At the ML-r²SCAN level, CaFeRu2Ge2 (P4mm) shows a daylight through a 10 nm film of 25 %.
According to ML-r²SCAN, YNbAg6 (Pmm2) has a daylight through a 10 nm film of 29 %.
According to ML-r²SCAN, LaScMg2 (P4/mmm) has a daylight through a 10 nm film of 27 %.
At the ML-r²SCAN level, SrRh4B12 (Im-3) shows a daylight through a 10 nm film of 32 %.
According to ML-r²SCAN, Mg3Zr8In3Cu4Pd8 (R3m) has a daylight through a 10 nm film of 24 %.
At the ML-r²SCAN level, LiAg5Au4 (Cmmm) shows a daylight through a 10 nm film of 56 %.
According to ML-r²SCAN, La4SnPtAu18 (P4/mmm) has a daylight through a 10 nm film of 34 %.
At the ML-r²SCAN level, Re7Be3 (P-4) shows a daylight through a 10 nm film of 12 %.
According to ML-r²SCAN, Hf6Zn7 (R-3m) has a daylight through a 10 nm film of 26 %.
According to ML-r²SCAN, La3Pt4Cu7 (C2/m) has a daylight through a 10 nm film of 26 %.
At the ML-r²SCAN level, Sr5ScGe2 (I4/mcm) shows a daylight through a 10 nm film of 37 %.
According to ML-r²SCAN, Ta3Ni4PdPt3RhAu4 (I-4m2) has a daylight through a 10 nm film of 16 %.
According to ML-r²SCAN, Ti2Ta2ScB6 (Cmmm) has a daylight through a 10 nm film of 26 %.
At the ML-r²SCAN level, Ag2Mg (P63/mmc) shows a daylight through a 10 nm film of 50 %.
At the ML-r²SCAN level, HfZn3Ga7Pt21Rh (P4/mmm) shows a daylight through a 10 nm film of 15 %.
At the ML-r²SCAN+rVV10 level, La2Sc2SSe (P4mm) shows a daylight through a 10 nm film of 41 %.
According to ML-r²SCAN, Mg3Ag2Al (Fd-3m) has a daylight through a 10 nm film of 17 %.
At the ML-r²SCAN level, ZrSc3Ni5Ge5 (P-1) shows a daylight through a 10 nm film of 25 %.
At the ML-r²SCAN level, Ga2TaNi9 (P4/mmm) shows a daylight through a 10 nm film of 17 %.
According to ML-r²SCAN, La8CeAl4Zn2Ga (P4/nmm) has a daylight through a 10 nm film of 20 %.
At the ML-r²SCAN level, Pd4InPt3 (R3) shows a daylight through a 10 nm film of 22 %.
At the ML-r²SCAN level, Sc2CAl3 (R-3m) shows a daylight through a 10 nm film of 22 %.
According to ML-r²SCAN, Nb4TeS8 (P63/mmc) has a daylight through a 10 nm film of 51 %.
According to ML-r²SCAN, Li3Al3CoSi4BIr4 (P4/mmm) has a daylight through a 10 nm film of 32 %.